Formula; Symmetry; Theory; CBM effective mass [mₑ]
Rb3Ti3P7S25; P63; ML-r2SCAN+rVV10; 8
Ge6H16C13Cl24O; C2/m; ML-r2SCAN+rVV10; 2.3
GdBi2Mo3Br3O12; C2/m; ML-r2SCAN; 2.3
ZnAl2ZrO6; C2/c; ML-r2SCAN+U; 0.6
BaLaMnFeO6; Cm; ML-r2SCAN+U; 1.0
Mo2Se9; P-1; ML-r2SCAN+rVV10; 1.5
Cr8As3PO18; P-1; ML-r2SCAN+U; 6
Tl2SmCl5; Pnma; ML-r2SCAN+rVV10; 1.0
Na2PaS3; C2/m; ML-r2SCAN; 8
Ga2GeTe; I-42d; ML-r2SCAN+rVV10; 0.06
K3BaCa2BiSb2; Amm2; ML-r2SCAN+rVV10; 0.3
CaGeF6; R-3; ML-r2SCAN+rVV10; 0.7
Ca3Ge2S4; P21/c; ML-r2SCAN; 0.5
CaLa2O4; Cmcm; ML-r2SCAN; 0.9
CdNa2Br4; Pbam; ML-r2SCAN+rVV10; 0.4
Hf3TeSe5; P31m; ML-r2SCAN; 0.5
SrPdTeO6; P-31c; ML-r2SCAN; 4
KYSe2; R-3m; ML-r2SCAN+rVV10; 0.5
C7H13O8N; P1; ML-r2SCAN+U; 8
PbBi2O4; R-3m; ML-r2SCAN; 0.6
ordered Mg0.5Cd0.5SnP2; I-4; ML-HSE06 with spin-orbit coupling where it matters, over all directions; 0.14
LiPb2CrF8; Cmmm; ML-r2SCAN+U; 3
(CF4)(NOF3); P1; ML-r2SCAN+rVV10; 4
CaMg3TiCuP2O12; P21/c; ML-r2SCAN; 18